ML estimates for real and hypothetical materials

Calculations on the (111̄) surface plane of yttrium niobium oxide YNbO₄ [C2/c] (from the bulk band edges) with ML-r2SCAN+U yield an ionisation energy of 5.85 eV. With ML-r²SCAN, we obtain for the (100) surface plane of sodium lithium technetium oxide Na₃LiTc₂O₆ [C2/m] (from the bulk band edges) an ionisation energy of 2.92 eV. With ML-HSE06, we obtain for the (110) surface plane of Cs-K-Ca-Bi compound CsKCa₂Bi₂ [P4mm] (from the bulk band edges) an ionisation energy of 3.18 eV. With ML-HSE06, we obtain for the (111) surface of Cs2PtH4 [P42/mnm] (from the bulk band edges) an ionisation energy of 4.83 eV. With ML-r²SCAN, we obtain for the (001) surface plane of LaCuOSe [P4/nmm] (from the bulk band edges) an ionisation energy of 4.99 eV. Calculations on the (010) surface plane of gallium vanadium oxide GaV₃O₉ [P2₁/c] (from the bulk band edges) with ML-r²SCAN yield an ionisation energy of 9.27 eV. With ML-r2SCAN+rVV10, we obtain for the (101) surface of AgZn2AlTe4 [I-42m] (from the bulk band edges) an ionisation energy of 5.33 eV. With ML-HSE06, we obtain for the (213) surface plane of barium holmium oxide Ba₃Ho₂O₆ [I4/mmm] (from the bulk band edges) (remark: 4f levels left out) an ionisation energy of 4.18 eV. With ML-HSE06, we obtain for the (0001) surface plane of lithium barium tungsten oxide Li₂Ba₅W₃O₁₅ [P6₃mc] (from the bulk band edges) an ionisation energy of 5.56 eV. With ML-HSE06, we obtain for the (010) surface plane of barium strontium mercury phosphide BaSrHgP₂ [P2/c] (from the bulk band edges) an ionisation energy of 3.41 eV. Calculations on the (011) surface of KLu(SeO3)Cl2 [P-1] (from the bulk band edges) with ML-HSE06 yield an ionisation energy of 8.06 eV. With ML-r²SCAN, we obtain for the (100) surface of Mg2Ge2AsP3 [C2] (from the bulk band edges) an ionisation energy of 5.59 eV. Calculations on the (310) surface plane of Eu₅SiO₄Cl₆ [C2/c] (from the bulk band edges) with ML-HSE06 yield an ionisation energy of 4.13 eV. With ML-HSE06, we obtain for the (110) surface plane of potassium indium gallium oxide K₆InGaO₆ [P4̄3m] (from the bulk band edges) an ionisation energy of 3.50 eV. With ML-HSE06, we obtain for the (100) surface of CuMn(CO3)2 [P21/c] (from the bulk band edges) an ionisation energy of 7.98 eV. Calculations on the (102) surface plane of MgBeSi₂O₂F₈ [P2₁] (from the bulk band edges) with ML-HSE06 yield an ionisation energy of 10.78 eV. With ML-r2SCAN+U, we obtain for the (110) surface of Hf8Zr12O37S [P1] (from the bulk band edges) an ionisation energy of 3.66 eV. Calculations on the (150) surface plane of copper gallium oxide Cu₂Ga₂O₅ [Cmc2₁] (from the bulk band edges) with ML-r²SCAN yield an ionisation energy of 6.17 eV. With ML-r²SCAN, we obtain for the (120) surface of HfV2WO10 [P2] (from the bulk band edges) an ionisation energy of 9.01 eV. Calculations on the (100) surface plane of LiCuMgSiSe₄ [I4̄] (from the bulk band edges) with ML-r²SCAN yield an ionisation energy of 5.85 eV. Calculations on the (001) surface of NaNb3O8 [P21/c] (from the bulk band edges) with ML-r²SCAN yield an ionisation energy of 8.48 eV. With ML-HSE06, we obtain for the (001) surface plane of zinc molybdenum oxide Zn₃Mo₂O₉ [P2₁/m] (from the bulk band edges) an ionisation energy of 8.40 eV. With ML-HSE06, we obtain for the (010) surface of Y2Cu(SeO4)2(TeO3)2 [P-1] (from the bulk band edges) an ionisation energy of 8.13 eV. Calculations on the (011̄1) surface plane of cesium hafnium fluoride Cs₂HfF₆ [P3̄m1] (from the bulk band edges) with ML-r²SCAN yield an ionisation energy of 9.00 eV. Calculations on the (0001) surface plane of nickel indium gallium oxide Ni₄InGaO₇ [P6₃/mmc] (from the bulk band edges) with ML-r²SCAN yield an ionisation energy of 5.20 eV. With ML-HSE06, we obtain for the (001) surface plane of gadolinium sulfide GdS₂ [P2₁/c] (from the bulk band edges) an ionisation energy of 5.69 eV. With ML-HSE06, we obtain for the (112̄0) surface plane of strontium calcium antimonide SrCa₂Sb₂ [P3̄m1] (from the bulk band edges) an ionisation energy of 4.04 eV. Calculations on the (011̄3) surface plane of zirconium molybdenum oxide ZrMo₂O₈ [P3̄m1] (from the bulk band edges) with ML-r2SCAN+rVV10 yield an ionisation energy of 9.12 eV. Calculations on the (101) surface plane of Ca₄BiSbO [I4mm] (from the bulk band edges) with ML-r²SCAN yield an ionisation energy of 2.92 eV. With ML-r²SCAN, we obtain for the (100) surface of Rb2PdBr4 [P4/ncc] (from the bulk band edges) an ionisation energy of 5.20 eV. Calculations on the (123) surface plane of Sc₂TeO₂ [Immm] (from the bulk band edges) with ML-HSE06 yield an ionisation energy of 4.95 eV. Calculations on the (001) surface plane of strontium scandium sulfide SrSc₂S₄ [Pnma] (from the bulk band edges) with ML-HSE06 yield an ionisation energy of 6.24 eV.